Estimates for ideal, clean interfaces

crystal & functional & ideal work of separation (W$_{sep}$) [J/m^2] \\
\hline
hexagonal Ta$_{5}$N$_{6}$(0001) on top of orthorhombic Cu$_{3}$Ge(100) & estimated r2SCAN+rVV10 & 2.5 \\
rhombohedral Ba$_{2}$PCl(0001) on top of trigonal MgCl$_{2}$(0001) & estimated r2SCAN+rVV10 & 0.2 \\